Values estimated by a neural network for real and hypothetical materials (not calculations):

CoPt (100)/copper gallium sulfide (110) Schottky contact / ML-r2SCAN+rVV10 with HSE06 band edges (remark: this method failed a lab check) / electron barrier 1.08 eV
Ag2Ga2TeSe3 [C2], Si on Ga's site, in the growth that favours it most / ML-r2SCAN+rVV10 with HSE06 band edges (remark: further charges may be stable) / formation energy with Fermi level in mid gap 0.53 eV
amorphous Al0.42Ca0.29Si0.29O1.5 / ML-r2SCAN meta-GGA (remark: a learned potential made the glass) / static dielectric constant 8.1
Ca-terminated calcium titanate (010)–palladium (111) interface / ML-r2SCAN+rVV10 (remark: this method failed a lab check) / work of separation 1.15 J/m²
amorphous Al62B38 oxide / ML-r2SCAN with HSE06's shift (remark: a learned potential made the glass; this method failed a lab check) / predicted Tauc gap 6.40 eV
CuMgO4H4 [C2/c] / ML-r2SCAN+U / formation energy -1.43 eV/atom
Ru2MoCr3Se6S2 [P-1] / ML-r2SCAN meta-GGA / mean lattice thermal conductivity with one isotope of each element at 300 K by the Boltzmann equation in r2SCAN 8.4 W/(m K)
Y5C2Te3 [I-42m] / ML-HSE06+D3 / predicted band gap 0.00 eV
Sn3N4 [Fd-3m], O_N / ML-DD-RSH-CAM (remark: further charges may be stable) / transition level above valence band (+1/0) 1.76 eV
amorphous Si0.94Sn0.06O2 / ML-r2SCAN+rVV10 (remark: a learned potential made the glass) / Young's modulus 67 GPa
AgPd2AuO4 [P2/m] / ML-DFT (PBEsol) / bulk modulus 155 GPa
Pd [Fm-3m], dilute Y solute / ML-r2SCAN meta-GGA / heat of solution from its element -3.40 eV
RuO [Pm-3m] / ML-PBEsol + spin-orbit coupling / phonon-limited resistivity at 300 K 16.9 μΩ cm
Sn10TlAs6Se5 [Immm] / ML-r2SCAN+rVV10 / formation energy -0.20 eV/atom
Cs2P3 (111)/InGaO3 (0001) stack, lattice match 2 / ML-r2SCAN+rVV10 (remark: this method failed a lab check) / work of separation 0.45 J/m²
amorphous strontium stannate on a gallium nitride substrate / ML-r2SCAN with hybrid band edges (remark: a learned potential made the glass; this method failed a lab check) / electron barrier -0.02 eV
amorphous Si47Hf37Y16 oxide / ML-r2SCAN+rVV10 (remark: a learned potential made the glass) / formation energy -3.37 eV/atom
amorphous Mg0.47Al0.38Si0.15O1.34 / an ML model of a learned potential / density 2.80 g/cm³
In0.125Al0.875As/Al0.875Ga0.125As on a (110) GaAs substrate / ML-HSE06 + spin-orbit coupling (remark: this method failed a lab check) / electron barrier from the first layer into the second 0.06 eV
Mo2SnIn3O6 [P63mc], V_O⁰, under oxygen-rich conditions / ML-r2SCAN meta-GGA / formation energy 3.98 eV
V7Sc6C12(0001) [R-3] / ML-r2SCAN meta-GGA / surface energy 2.03 J/m2
In0.125Al0.25Ga0.625As/In0.3125Al0.6875As0.1875P0.8125 on a (001) GaAs substrate / ML-HSE06 + spin-orbit coupling (remark: this method failed a lab check) / hole barrier from the first layer into the second 0.64 eV
amorphous Ta0.64Si0.21Ti0.15O2.32 / ML-r2SCAN with HSE06's shift (remark: a learned potential made the glass; this method failed a lab check) / predicted Tauc gap 4.56 eV
amorphous Al0.68La0.16Sr0.1Nb0.06O1.51 / ML-r2SCAN meta-GGA (remark: a learned potential made the glass) / static dielectric constant 12.3